crystal  symmetry  functional  predicted bandgap [eV]
Rb2Ce2MgSe6  C2/m  ML-HSE06  2.03
CrZr2N3  P-62m, no. 189  ML-HSE06  0.00
Ta2CdBa3O9  P6_3/m, no. 176  ML-HSE06  5.53
YAgHfTe4  P2/m  ML-HSE06  0.48